* LaLu₆Bi₃AsS₁₅ (001) (space group P1̄): ML-r2SCAN meta-GGA scalar surface stress ½ Tr f (positive if tensile) 0.23 N/m
* Co5Ag5Sn18 (space group I4/mmm), (001) surface: ML-r2SCAN meta-GGA scalar surface stress ½ Tr f (positive if tensile) 0.39 N/m
* IrN₂Se (010) (space group Cmcm): ML-r2SCAN+rVV10 scalar surface stress ½ Tr f (positive if tensile) 0.14 N/m
* SrSnS₂ (100) (space group P2₁/c): ML-r2SCAN+rVV10 scalar surface stress ½ Tr f (positive if tensile) 0.29 N/m